AlGaTe4Tl2 (space group I-42m) by ML-r2SCAN+rVV10 => ab-plane effective electron mass 0.3 m₀